Rough figures, taken from calculations and perturbed at random.

Approximate r2SCAN meta-GGA | Si substituting for Al or Ga at the AlAs/GaAs(001) interface (1.56×10¹⁴ atoms/cm²) | segregation energy (from the interior of AlAs) | -0.03 eV
The approximate r2SCAN meta-GGA number for the segregation energy (from the interior of In0.25Ga0.75N) of interfacial N-site S in the In0.25Ga0.75N/GaN(0001) heterostructure (0.95×10¹⁴ atoms/cm²) is about -0.1 eV.
[approximate r2SCAN meta-GGA] The segregation energy (from the interior of Si) for substitutional As on the Si site at the GaP/Si(001) interface (0.84×10¹⁴ atoms/cm²) is -0.1 eV.
The segregation energy (from the interior of Si) that approximate r2SCAN meta-GGA assigns to the copper interstitial defect at the interface formed by Si0.5Ge0.5 on the (110) face of silicon (0.6×10¹⁴ atoms/cm²) (remark: the alloy is an ordered stand-in) is about -0.05 eV.
Result for Cu as an interstitial at the interface of Si on Si0.75Ge0.25(001) (1.66×10¹⁴ per cm²) (remark: the alloy is an ordered stand-in), approximate HSE06 hybrid DFT level, segregation energy (from the interior of Si): about 0.0 eV.
The approximate HSE06 hybrid DFT prediction for the segregation energy (from the interior of Si) of Pb_Ge or Pb_Si at the Si0.75Ge0.25/Si(001) interface (1.69×10¹⁴ atoms/cm²) (remark: the alloy is an ordered stand-in) is -0.05 eV.
Next is B substituting for Al or Ga at the AlAs/GaAs(001) interface (1.56×10¹⁴ atoms/cm²), where approximate r2SCAN meta-GGA puts the segregation energy (from the interior of AlAs) at -0.11 eV.
As for interfacial N-site P in the AlN/GaN(0001) heterostructure (2.85×10¹⁴ atoms/cm²), the segregation energy (from the interior of GaN) with approximate HSE06 hybrid DFT comes out at about -0.05 eV.
Based on approximate HSE06 hybrid DFT, the segregation energy (from the interior of Ge) for the Ge/Si(111) heterojunction with Al on an interfacial Ge or Si site (1.95×10¹⁴ atoms/cm²) is estimated at about 0.0 eV.
Approximate r2SCAN meta-GGA puts the segregation energy (from the interior of Al0.5Ga0.5As) for Cu as an interstitial at the interface of Al0.5Ga0.5As on GaAs(001) (0.78×10¹⁴ per cm²) at about 0.1 eV.
For the segregation energy (from the interior of Ge) for Pb substituting for Ge or Si at the interface between Si0.5Ge0.5 and the Ge(001) substrate (1.55×10¹⁴ atoms/cm²) (remark: the alloy is an ordered stand-in), the approximate r2SCAN meta-GGA value is about -0.03 eV.
The predicted segregation energy (from the interior of Ge) for the Ge/Si(001) heterojunction with Bi on an interfacial Ge or Si site (1.69×10¹⁴ atoms/cm²), using approximate HSE06 hybrid DFT, is about 0.0 eV.
Approximate HSE06 hybrid DFT puts the segregation energy (from the interior of In0.5Ga0.5As) for Sn substituting for Al, Ga or In at the In0.5Al0.5As/In0.5Ga0.5As(001) interface (1.44×10¹⁴ atoms/cm²) at 0.00 eV.
The approximate r2SCAN meta-GGA prediction for the segregation energy (from the interior of Si) of Te in place of Ge or Si at the interface of Si0.75Ge0.25 on Si(110) (1.19×10¹⁴ per cm²) (remark: the alloy is an ordered stand-in) is -0.08 eV.
In the approximate r2SCAN meta-GGA description of the Ge/Si(001) heterojunction with Tl on an interfacial Ge or Si site (1.69×10¹⁴ atoms/cm²), the segregation energy (from the interior of Si) is -0.5 eV.
